Properties predicted by machine learning for real and hypothetical materials.

A V_Ti^× center in monoclinic Ti4N [C2/m] was studied in ML-DFT-r2SCAN, where its change in net spin moment caused by a single vacancy equals 0.022 μ_B. Pd4Cu5In2 [C2/m] was studied in ML-DFT-r2SCAN, where its SOC-corrected cohesive energy equals 3.92 eV/atom. CsNaRuCl6 [P63] was studied in ML-r²SCAN+rVV10 shifted to the HSE06 gap, where its birefringence at 589 nm equals 0.070. Within ML-DFT-r2SCAN, tetragonal CaGa2SnN4 [I-42m] is found to have an effective mass of holes in the a–b plane of 1.61 m0. trigonal Li4Zn8Bi5Au5 [P-3m1] was studied in ML-DFT-r2SCAN, where its reflectance (λ = 650 nm) equals 58.0 %. tetragonal CaAu4Cu5 [P4/mmm] was studied in ML-DFT-r2SCAN, where its smallest principal value of unscreened ħω_p equals 4.75 eV. Mg2Ti5Zn2Si4O22 [Pmc21] was studied in ML-DFT-r2SCAN, where its index of refraction equals 1.99. orthorhombic FeCo2As4 [Cmmm] was studied in ML-DFT-r2SCAN, where its magnitude of the spin polarisation P at the Fermi energy equals 0.3 %. tetragonal Pt4Pd [I4/mmm] was studied in ML-DFT-r2SCAN, where its ratio of absorption cross-section to particle volume for a small sphere suspended in water at wavelengths of 400 to 700 nm equals 11.0 μm²/μm³. monoclinic Fe4Sc3Cr2V3O16 [P21/c] was studied in ML-DFT-r2SCAN, where its magnetic energy difference ΔE = E_other − EFM (lowest-energy other order) equals -89 meV per magnetic atom. Ba5CeTiTe5PtS7 [Pm] was studied in ML-r²SCAN+rVV10, where its phonon contribution to the Helmholtz free energy (T = 100 K) equals 18.6 meV per atom. orthorhombic Ba3Ni2Sn3 [Cmcm] was studied in ML-DFT-r2SCAN, where its spectral extent of optical hyperbolicity equals 0.000 eV. cubic quadruple perovskite LaMn7O12 was studied in ML-DFT-r2SCAN, where its atomic volume equals 10.5 Å³ per atom. rhombohedral Y3Rh7Cu2 [R-3m] was studied in ML-DFT-r2SCAN, where its imaginary dielectric function ε2 (interband only) at 5 eV equals 7.00. monoclinic Fe3Mo7 [C2/m] was studied in ML-DFT-r2SCAN, where its largest intraband plasma frequency equals 4.31 eV. Within ML-DFT-r2SCAN, monoclinic Ca3Ta6Si4O26 [C2/c] (temperature: 300 K) is found to have a lattice thermal conductivity along [001] of 2.17 W/m-K.